Ca5GaGe2 (space group I4/mcm)
functional: ML-r2SCAN meta-GGA
g(EF): 0.39 per eV per atom

Gd2SnO4 (space group I4/mmm)
functional: ML-r²SCAN+rVV10
magnetization M: 0.00 μB per atom

Ba4Tb8Pt14Ir9 (space group P2/m)
functional: ML-r2SCAN meta-GGA
modulus of elasticity: 142 GPa

amorphous In0.77Mg0.23O1.38
functional: ML-r²SCAN with HSE06's shift
remark: a learned potential made the glass; this method failed a lab check
index of refraction at 633 nm: 2.07